Estimated by a model fitted to DFT

{"compound": "P63/mmc Sm(0001)/Pm-3m YMg(110) stack", "method": "ML-estimated r2SCAN+rVV10", "work per unit area to separate the interface into two free surfaces [J m⁻²]": 1.93}
{"compound": "Fm-3m Rh(111) on Pm-3m KTaO3(110)", "method": "ML-estimated r2SCAN+rVV10", "remark": "this method failed a lab check: work of separation", "work per unit area to separate the interface into two free surfaces [J m⁻²]": 1.21}
{"compound": "Pm-3m HfRu(100)/P63mc CdSe(10-10) stack", "method": "ML-estimated r2SCAN+rVV10", "remark": "this method failed a lab check: work of separation", "work per unit area to separate the interface into two free surfaces [J m⁻²]": 1.91}
{"compound": "R-3m HgIn(01-12) on I41/amd YSi2(101)", "method": "ML-estimated r2SCAN+rVV10", "work per unit area to separate the interface into two free surfaces [J m⁻²]": 1.47}
{"compound": "Fm-3m RbI(110)/Pca21 ZrO2(100) stack", "method": "ML-estimated r2SCAN+rVV10", "work per unit area to separate the interface into two free surfaces [J m⁻²]": 0.41}
{"compound": "Pm-3m CuAu3(110)/Pna21 BiInO3(100) stack", "method": "ML-estimated r2SCAN+rVV10", "remark": "this method failed a lab check: work of separation", "work per unit area to separate the interface into two free surfaces [J m⁻²]": 1.45}
{"compound": "P63/mmc Ti(10-10)/Fm-3m Pt(110) stack", "method": "ML-estimated r2SCAN+rVV10", "work per unit area to separate the interface into two free surfaces [J m⁻²]": 6.94}
{"compound": "C2/m As2Te3(001) on Cmc21 K2S3(100)", "method": "ML-estimated r2SCAN+rVV10", "work per unit area to separate the interface into two free surfaces [J m⁻²]": 0.25}
{"compound": "I-4 Ni3P(110)/P63/mmc Ru2B3(10-11) stack", "method": "ML-estimated r2SCAN+rVV10", "work per unit area to separate the interface into two free surfaces [J m⁻²]": 3.49}
{"compound": "I-42m Cu2CdGeTe4(001)/P-3m1 HfS2(0001) stack", "method": "ML-estimated r2SCAN+rVV10", "work per unit area to separate the interface into two free surfaces [J m⁻²]": 0.31}
{"compound": "Fm-3m AgBr(100)/P4/nmm BaHCl(001) stack", "method": "ML-estimated r2SCAN+rVV10", "work per unit area to separate the interface into two free surfaces [J m⁻²]": 0.36}
{"compound": "P63/mmc Ta2AlC(0001)/Pnma Co2Si(001) stack", "method": "ML-estimated r2SCAN+rVV10", "work per unit area to separate the interface into two free surfaces [J m⁻²]": 5.02}
{"compound": "TiAl(101)/BaO(110) (rock salt type)", "method": "ML-estimated r2SCAN+rVV10", "remark": "this method failed a lab check: a work of adhesion's change between two substrates", "reversible work per unit area to separate the interface into two free surfaces [J m⁻²]": 1.52}
{"compound": "P63/mmc Ti2GaC(10-10)/Fd-3m HfMo2(110) stack", "method": "ML-estimated r2SCAN+rVV10", "work per unit area to separate the interface into two free surfaces [J m⁻²]": 3.48}
{"compound": "Pm-3m KMgH3(100) on Fd-3m Ge(100)", "method": "ML-estimated r2SCAN+rVV10", "work per unit area to separate the interface into two free surfaces [J m⁻²]": 1.28}
{"compound": "P-6m2 ZrTe(10-11)/Pm-3m NdB6(111) stack", "method": "ML-estimated r2SCAN+rVV10", "work per unit area to separate the interface into two free surfaces [J m⁻²]": 1.94}
{"compound": "Fd-3m Bi2Ru2O7(111) on R-3m RbLuSe2(0001)", "method": "ML-estimated r2SCAN+rVV10", "remark": "this method failed a lab check: work of separation", "work per unit area to separate the interface into two free surfaces [J m⁻²]": 0.46}
{"compound": "Pm-3m ScAl3(110)/P63/mmc Nb2GaC(0001) stack", "method": "ML-estimated r2SCAN+rVV10", "work per unit area to separate the interface into two free surfaces [J m⁻²]": 3.62}
{"compound": "Fm-3m Al(111)/R-3 Mo3Te4(01-12) stack", "method": "ML-estimated r2SCAN+rVV10", "work per unit area to separate the interface into two free surfaces [J m⁻²]": 0.68}
{"compound": "P4/mmm MnIr(110)/R-3c Al2O3(11-23) stack", "method": "ML-estimated r2SCAN+rVV10", "remark": "this method failed a lab check: work of separation", "work per unit area to separate the interface into two free surfaces [J m⁻²]": 2.14}
{"compound": "P42/mnm ZnF2(110)/Fm-3m Rb2O(110) stack", "method": "ML-estimated r2SCAN+rVV10", "work per unit area to separate the interface into two free surfaces [J m⁻²]": 1.3}
{"compound": "P63/mmc V2AlC(0001)/P63/mmc Re(10-11) stack", "method": "ML-estimated r2SCAN+rVV10", "work per unit area to separate the interface into two free surfaces [J m⁻²]": 6.65}
{"compound": "Cmcm CaTi2O4(001)/R-3 CaPdF6(01-12) stack", "method": "ML-estimated r2SCAN+rVV10", "remark": "this method failed a lab check: work of separation", "work per unit area to separate the interface into two free surfaces [J m⁻²]": 5.12}
{"compound": "I4/mcm CuAl2(101)/Fm-3m ThN(100) stack", "method": "ML-estimated r2SCAN+rVV10", "work per unit area to separate the interface into two free surfaces [J m⁻²]": 1.97}
{"compound": "Fm-3m TbN(100)/P-4m2 AlGaAs2(001) [zincblende (100)] stack", "method": "ML-estimated r2SCAN+rVV10", "work per unit area to separate the interface into two free surfaces [J m⁻²]": 1.17}
{"compound": "I4/mmm Hf3Te2(001) on Pnma PdSi(011)", "method": "ML-estimated r2SCAN+rVV10", "work per unit area to separate the interface into two free surfaces [J m⁻²]": 0.63}
{"compound": "Pnma BaCu2S2(100)/R-3m TlErS2(0001) stack", "method": "ML-estimated r2SCAN+rVV10", "work per unit area to separate the interface into two free surfaces [J m⁻²]": 0.68}
{"compound": "Fm-3m Al(111)/Pnma BaCl2(100) stack", "method": "ML-estimated r2SCAN+rVV10", "remark": "this method failed a lab check: work of separation", "work per unit area to separate the interface into two free surfaces [J m⁻²]": 0.37}
{"compound": "P63/mmc Ta2GaC(0001)/P63/mmc WSe2(0001) stack", "method": "ML-estimated r2SCAN+rVV10", "remark": "this method failed a lab check: work of separation", "work per unit area to separate the interface into two free surfaces [J m⁻²]": 1.19}
{"compound": "Cmcm HfTe5(021)/R-3c Al6Ge5(10-11) stack", "method": "ML-estimated r2SCAN+rVV10", "remark": "this method failed a lab check: work of separation", "work per unit area to separate the interface into two free surfaces [J m⁻²]": 0.75}
{"compound": "AgMg(110) on TaC(110) (rock salt structure)", "method": "ML-estimated r2SCAN+rVV10", "remark": "this method has passed no lab check, and failed one on pairs that react", "reversible work per unit area to separate the interface into two free surfaces [J m⁻²]": 2.82}
{"compound": "I4/mcm Ta2Ni(101)/Fm-3m Al(100) stack", "method": "ML-estimated r2SCAN+rVV10", "work per unit area to separate the interface into two free surfaces [J m⁻²]": 4.26}